Calculated results with some random noise added

approximate hybrid DFT (HSE06) predicts that a complex of a B-on-Al substitution and a C-on-N substitution in wurtzite AlN (P63mc) has a binding energy Eb (neutral defects, energy released on pairing) of 1.2 eV. approximate hybrid DFT (HSE06) predicts that a complex of a Sc-on-Hf substitution and a Ti-on-Hf substitution in baddeleyite-type HfO2 (remark: the host may rearrange around Sc_Hf–Ti_Hf(+1)) has a (2+/+) defect level above the top of the valence band of 0.15 eV. approximate hybrid DFT (HSE06) gives a complex of a vacancy on the Si sublattice and an interstitial F atom in 4H-SiC (remark: v_Si–F_i can rearrange into a lower defect; v_Si can rearrange into a lower defect) a binding energy Eb (neutral defects, energy released on pairing) of 4.96 eV. approximate hybrid DFT (HSE06) gives a complex of a Sr-on-Zr substitution and an interstitial H atom in baddeleyite (ZrO2) a (−/3−) defect level above the top of the valence band of 4.39 eV.